Estimates, from a fitted model

For each compound: ML-estimated Poisson's ratio σ; ML-estimated Debye temperature [kelvins]; ML-estimated volume per atom [Å³/atom]
Ti₁₂Nb₃Al₃Pb₂C₉ | 0.21 560 13.50
Yb₃Al₂ | 0.22 201 27.5
Co₅Cu₄Al | 0.31 411 11.54
Si₃Os₅ | 0.32 338 13.34
Hf₂InN | 0.26 338 16.48
Sr₂LiCoN₁.₆C₀.₄ | 0.28 315 18.66
Na₂CeN₂ | 0.24 412 15.65
Cs₀.₂₅K₀.₇₅Br | 0.29 149 38.7
Hf0.92Ta0.08C0.99 | 0.17 560 12.65
AlMnPt₂ | 0.35 267 14.54
TaCr | 0.35 353 14.95
Ce₀.₉₅Ti₀.₀₅ | 0.26 138 31.9
YbGd₂NbO₇ | 0.28 423 13.22
Ce₆Gd₇TaO₂₅ | 0.31 415 13.93
Yb3NbO7 | 0.28 417 12.65
CuRuO₃ | 0.35 434 10.14
Co3Al4 | 0.24 588 13.01
Ir2N2O | 0.32 371 10.49
cubic Zr₄NbAlC₄ (Fm3̄m) | 0.21 592 14.01
Si₁₀H₄N₄S₄ | 0.24 413 16.80
P0.05Sc0.95 | 0.27 359 24.2
Tl0.95Pt0.05 | 0.40 92.7 28.1
ZrTa₂ | 0.38 182 20.0
Dy₂SrYb₂O₇ | 0.26 402 13.85
Li₄AlZr₆Ge | 0.27 323 19.09
SrCu | 0.31 173 31.3
hexagonal PAlNi₄ (P6/mmm) | 0.33 419 11.46
gallane | 0.21 257 13.24
AlNi₃P₂ | 0.32 420 12.05
orthorhombic Ca₂Pd₂Pt (Immm) | 0.33 242 19.89
KScSnWS₆ | 0.27 213 24.6
hexagonal CaTe₂S (P6₃/mmc) | 0.30 195 27.8